The numbers that follow are not calculations or measurements: all are machine-learned estimates of what the specified method would give. Some random noise has been added.

We report the surrogate HSE06 binding energy of the complex for neutral defects (isolated defects minus complex) for an oxygen self-interstitial next to an oxygen-site vacancy (O_i–V_O) in rutile TiO2 (P4_2/mnm) as about 5.7 eV.
Question: For a pair made of interstitial O and In-site Ta in InGaZnO<sub>4</sub> (P2/m, alloy in an ordered configuration), what is the binding energy (positive if they attract) (between neutral defects) in surrogate HSE06? Answer: 2.2 eV.
The value we adopt for the surrogate HSE06 pair binding energy (neutral pair from neutral constituents, positive means attraction) of a defect pair of substitutional hafnium on the silicon site and an interstitial chlorine atom in Si2N2O (Cmc21, No. 36) is about 1.63 eV.
In surrogate HSE06, the binding energy (positive if they attract) (between neutral defects) associated with a vacancy–lithium defect pair (V_Al–Li_i) in zinc-blende aluminum arsenide (F-43m) is about 3.24 eV.
Density functional theory with surrogate HSE06 puts the binding energy of the complex (positive if bound) for neutral defects for Fe on Al's site next to interstitial S in zinc-blende AlAs (F-43m) at 0.8 eV.
For S at the O position next to a Ti interstitial in rhombohedral perovskite LaAlO3, the binding energy of the complex (positive means attraction) for neutral defects at the surrogate HSE06 level of theory is 0.6 eV.
The surrogate HSE06 functional places the pair binding energy for neutral pair from neutral constituents (positive means attraction) for the (C_O–Mn_i) defect complex in beta-Ga2O3 (C2/m, No. 12) at about 3.39 eV.
In the case of Cl(As)–W(i) in gallium(III) arsenide (GaAs), the binding energy for neutral pair from neutral constituents (positive if bound) from surrogate HSE06 is 0.5 eV.
The predicted binding energy (positive if they attract) (between neutral defects) for O on Se's site next to interstitial B in 2H-WSe2 (P63/mmc), using surrogate HSE06, is 1.1 eV.
For the pairing energy for neutral defects (positive means attraction) for Ca on Zr's site next to S on O's site in HfZrO4 (Pc, an ordered alloy), the surrogate HSE06 value is 1.05 eV.
We report the surrogate HSE06 Eb (neutral pair from neutral constituents, positive if bound) for Ti on Si's site next to interstitial Cu in 3C-SiC (F-43m) as about 1.0 eV.
Here the binding energy Eb for neutral pair from neutral constituents (positive means attraction) for a pair made of substitutional Ca on the Zr site and interstitial Hf in ordered Hf0.5Zr0.5O2 (Pc, No. 7, ordered mixed crystal) is given by surrogate HSE06 as 6.47 eV.
